Surrogate-model predictions

We ran surrogate r2SCAN+rVV10 on cubic ZrOS (100)/tetragonal ZnAl2Se4 (100) and found that its work of separation W_sep is 1.35 J/m2.

When P-421c Pd4S(110) on Fm-3m NiSi2(110) is calculated with surrogate r2SCAN+rVV10, the work of separation W_sep is 3.38 J/m2.